Surrogate-model predictions for possibly hypothetical materials

crystal  space group  case  functional  remark  result
Mg2Si (magnesium silicide)  Fm-3m  Zn interstitial  an ML model of the study of a defect (r²SCAN, against HSE06's band edges)  further charges may be stable  defect formation energy at mid-gap under the most favorable growth conditions 1.42 eV
HfO3Zn  R-3c  Hf on the Zn site, under the most favorable growth conditions for the defect  ML-r²SCAN with HSE06 band edges  further charges may be stable  defect formation energy with E_F halfway between the VBM and CBM -1.05 eV
GeIn4S4  Pa-3  Sn on the Ge site  an ML model of the study of a defect (r²SCAN, against HSE06's band edges)  further charges may be stable  defect formation energy at mid-gap under the most favorable growth conditions 0.12 eV
Cu2AlBS4  I-4  Au on B's site, in the growth that favours it most  ML-r²SCAN with HSE06 band edges  further charges may be stable  defect formation energy with E_F halfway between the VBM and CBM 1.06 eV
Cs2HfSe3  C2/m  U on Cs's site  an ML model of the study of a defect (r²SCAN+rVV10, against HSE06's band edges)  further charges may be stable  defect formation energy at mid-gap under the most favorable growth conditions 0.90 eV
Ag2GePbS4  C2221  Mo on the Ge site, under the most favorable growth conditions for the defect  ML-r²SCAN+rVV10 with HSE06 band edges  further charges may be stable  defect formation energy with E_F halfway between the VBM and CBM 1.30 eV
LiInS2 (lithium thioindate)  I-42d  Cl on the S site  an ML model of the study of a defect (r²SCAN, against HSE06's band edges)  further charges may be stable  defect formation energy at mid-gap under the most favorable growth conditions 0.45 eV
O9Se2V2  P21/c  Mo on the vanadium site, under the most favorable growth conditions for the defect  ML-r²SCAN+rVV10 with HSE06 band edges  further charges may be stable  defect formation energy with E_F halfway between the VBM and CBM -0.73 eV
InGaAlSb3  Imm2  Mg on Ga's site, in the growth that favours it most  ML-r²SCAN+rVV10 with HSE06 band edges  further charges may be stable  defect formation energy with E_F halfway between the VBM and CBM 0.20 eV
Hf2N2O  P1  H interstitial  an ML model of the study of a defect (r²SCAN, against HSE06's band edges)  further charges may be stable  defect formation energy at mid-gap under the most favorable growth conditions 0.73 eV
InLiSe3Zr  Cmcm  Zr on the Li site, under the most favorable growth conditions for the defect  ML-r²SCAN with HSE06 band edges  further charges may be stable  defect formation energy with E_F halfway between the VBM and CBM 0.39 eV
Na3Pr2InSe6  C2/m  Se vacancy, in the growth that favours it most  ML-r²SCAN+rVV10 with HSE06 band edges  further charges may be stable  defect formation energy with E_F halfway between the VBM and CBM 1.29 eV
SrBeSn2As4  I-4  interstitial Se  an ML model of the study of a defect (r²SCAN+rVV10, against HSE06's band edges)  further charges may be stable  defect formation energy at mid-gap under the most favorable growth conditions 1.88 eV
Hg3Rb2Se4  Ibam  Rb vacancy, under the most favorable growth conditions for the defect  ML-r²SCAN with HSE06 band edges  further charges may be stable  defect formation energy with E_F halfway between the VBM and CBM 0.46 eV
S9Sb8Se3  P-1  H interstitial  an ML model of the study of a defect (r²SCAN+rVV10, against HSE06's band edges)  further charges may be stable  defect formation energy at mid-gap under the most favorable growth conditions 0.81 eV
CuMg8Zn6AlSe16  I-42m  Li on Mg's site  an ML model of the study of a defect (r²SCAN, against HSE06's band edges, with one trapped carrier's self-interaction removed)  further charges may be stable  defect formation energy at mid-gap under the most favorable growth conditions 0.14 eV
half-Heusler BiHoNi  -  N on the Bi site, under the most favorable growth conditions for the defect  ML-r²SCAN with HSE06 band edges  further charges may be stable  defect formation energy with E_F halfway between the VBM and CBM 4.91 eV
schafarzikite-type zinc antimonite  -  Zn self-interstitial, under the most favorable growth conditions for the defect  ML-r²SCAN with HSE06 band edges  further charges may be stable  defect formation energy with E_F halfway between the VBM and CBM 2.20 eV
CdS4Zn3  I-42m  Cl on the S site  an ML model of the study of a defect (r²SCAN, against HSE06's band edges, with one trapped carrier's self-interaction removed)  further charges may be stable  defect formation energy at mid-gap under the most favorable growth conditions 0.17 eV
Ba4In6O13  Iba2  H interstitial  an ML model of the study of a defect (r²SCAN, against HSE06's band edges)  further charges may be stable  defect formation energy at mid-gap under the most favorable growth conditions -0.02 eV
Ga2MoO5  P-1  Ga vacancy, under the most favorable growth conditions for the defect  ML-r²SCAN with HSE06 band edges  further charges may be stable  defect formation energy with E_F halfway between the VBM and CBM 1.70 eV
DyNbO6Sr2  P21/c  Zr on the Dy site, under the most favorable growth conditions for the defect  ML-r²SCAN with HSE06 band edges  further charges may be stable  defect formation energy with E_F halfway between the VBM and CBM -1.70 eV
AsFMgSr  P4/nmm  As on the F site, under the most favorable growth conditions for the defect  ML-r²SCAN with HSE06 band edges  further charges may be stable  defect formation energy with E_F halfway between the VBM and CBM 3.09 eV
CdMgTe2  Pmc21  Cd on the Te site, under the most favorable growth conditions for the defect  ML-r²SCAN+rVV10 with HSE06 band edges  further charges may be stable  defect formation energy with E_F halfway between the VBM and CBM 2.53 eV
Al2SbAs  I-42d  Be on Al's site  an ML model of the study of a defect (r²SCAN+rVV10, against HSE06's band edges)  further charges may be stable  defect formation energy at mid-gap under the most favorable growth conditions 0.17 eV
AgGaS2 (silver gallium sulfide)  I-42d  Ag self-interstitial, under the most favorable growth conditions for the defect  ML-r²SCAN+rVV10 with HSE06 band edges  further charges may be stable  defect formation energy with E_F halfway between the VBM and CBM 1.29 eV
MgSO4 (magnesium sulfate)  Cmcm  As on the O site, under the most favorable growth conditions for the defect  ML-r²SCAN with HSE06 band edges  further charges may be stable  defect formation energy with E_F halfway between the VBM and CBM 5.20 eV
MgSiO3 (magnesium metasilicate)  R-3  Li on the Mg site, under the most favorable growth conditions for the defect  ML-r²SCAN with HSE06 band edges  further charges may be stable  defect formation energy with E_F halfway between the VBM and CBM -0.93 eV
Ag3NbS4  P-43m  W on the Nb site, under the most favorable growth conditions for the defect  ML-r²SCAN+rVV10 with HSE06 band edges  further charges may be stable  defect formation energy with E_F halfway between the VBM and CBM 1.64 eV
La4Si2O7Se3  I41/amd  I on O's site, in the growth that favours it most  ML-r²SCAN with HSE06 band edges  further charges may be stable  defect formation energy with E_F halfway between the VBM and CBM 3.30 eV
AgAlS2  Pna21  N on S's site, in the growth that favours it most  ML-r²SCAN with HSE06 band edges  further charges may be stable  defect formation energy with E_F halfway between the VBM and CBM 2.03 eV
LaNO4  P21/c  O self-interstitial, under the most favorable growth conditions for the defect  ML-r²SCAN with HSE06 band edges  further charges may be stable  defect formation energy with E_F halfway between the VBM and CBM 2.52 eV